This document contains no calculations or measurements, only machine-learned estimates of what each named method would give. Some random noise has been added.

The ML-DFT (r2SCAN) prediction for the energy of segregation (dopant at the optimal interface site minus dopant in the semiconductor) of the magnesium-on-Si substitution in the interfacial region of TiPt3 (relaxed from COD 1539263)/Si(001) (remark: an idealized interface) is about -1.6 eV.
Result for the P_Si substitutional defect at the Si(111) face beneath a layer of YIn (relaxed from COD 1539397) (remark: an idealized interface), ML-DFT (r2SCAN) level, segregation energy (final minus initial energy as the dopant leaves the semiconductor interior for the best interface site): about -1.8 eV.
ML-DFT (r2SCAN) | magnesium substituting for Ge at the junction of W and Ge(111) (remark: an idealized interface) | dopant segregation energy | about -2.1 eV
The ML-DFT (r2SCAN) dopant segregation energy for Ti2In5 (relaxed from COD 7222709) on Si(111) with the platinum interstitial at the interface (remark: an idealized interface) is -2.0 eV.
As for an interface between a-Sc0.9Al0.1O1.5 and Si(001) containing the Be_Si substitutional defect (remark: an idealized interface; a learned potential made the glass), the bulk-to-interface transfer energy (dopant energy at the best interface site minus that in the semiconductor) with ML-DFT (r2SCAN) comes out at -0.82 eV.
